Estimates for ideal, clean interfaces

We ran estimated r²SCAN+rVV10 on the TmIn3(110)/K2S(111) interface (remark: this method failed a lab check: work of separation) and found that its ideal work of separation (W_sep) is 0.55 J/m^2. We ran estimated r²SCAN+rVV10 on the Cu2CdGeTe4(001)/Ba5Sb4(201) interface and found that its ideal work of separation (W_sep) is 0.99 J/m^2.